Read every value below as a machine-learned estimate of what the stated method would give, not as a calculation or measurement. Some random noise has been added.

Property: interfacial segregation energy; system: Se on the Si sublattice at the IrGa/Si(110) interface (remark: an idealized interface); estimated r2SCAN value: about -1.94 eV.
Density functional theory with estimated r2SCAN puts the segregation energy per dopant atom for a substitutional In atom at the interface that SiGe(001) forms with Au (fcc) (remark: an idealized interface) at -0.7 eV.
The short answer is that the estimated r2SCAN segregation energy for ZrSi2 on Ge(001) with an interstitial Na atom at the interface (remark: an idealized interface) is -1.1 eV.
Modelling the first-neighbour pair formed by the Zn_Ge substitutional defect and the Co-on-Ge substitution in Ge with estimated HSE06, one finds that the complex binding energy (sum of the two neutral formation energies minus that of the neutral pair) is -0.1 eV.
When NiAl(110) on YF3(010) (β-YF3 structure) with B at 9.6 atoms per nm² trapped beneath the film (remark: not checked against measurements) is treated with estimated r2SCAN, the impurity-modified work of separation is 0.0 J/m².
Q: What is the estimated HSE06 defect-pair binding energy for a vacant Zn site and a single Nb atom replacing Zn in adjacent positions in the wurtzite ZnO lattice (remark: all defects neutral)? A: about 4.6 eV.
